Estimates for ideal, clean interfaces

Task: estimate the ML-r²SCAN+rVV10 result for Ag2BaSnSe4(001)/GdTaO4(010).
Answer: work of separation 0.52 J/m²

Task: estimate the ML-r²SCAN+rVV10 result for the Hf(0001)–tugarinovite-structured MoO2(−101) interface (remark: this method has passed no lab check, and failed one on pairs that react).
Answer: work of separation 4.05 J/m²